Estimated by a model fitted to DFT

orthorhombic CdP2(100)/cubic SnTe(110); surrogate r²SCAN+rVV10; work of separation: 0.53 J/m²
cubic La(111)/hexagonal Pr(0001); surrogate r²SCAN+rVV10; work of separation: 1.91 J/m²
hexagonal TiB2(0001)/cubic InSb(111)A; surrogate r²SCAN+rVV10 (remark: this method failed a lab check: work of separation); work of separation: 2.98 J/m²
cubic Mo(100)/orthorhombic HfSi2(010); surrogate r²SCAN+rVV10; work of separation: 4.69 J/m²